Estimated by a model fitted to DFT

W2C(010) [Pbcn] on SrSn(010) [Cmcm] | ML-r2SCAN+rVV10 | work of separation: 2.26 J/m²
Sn(100) coating on TiO2-terminated BaTiO3(001) (cubic perovskite type) | ML-r2SCAN+rVV10 (remark: this method failed a lab check: a work of adhesion's change between two substrates) | work of separation: 0.75 J/m²
K(110) coating on MgWO4(010) (wolframite type) | ML-r2SCAN+rVV10 (remark: this method failed a lab check: a work of adhesion's change between two substrates) | work of separation: 0.56 J/m²
P63/mmc Ta4AlC3(0001) on Immm Sr2PdO3(001) | ML-r2SCAN+rVV10 (remark: this method failed a lab check: work of separation) | work of separation: 1.76 J/m²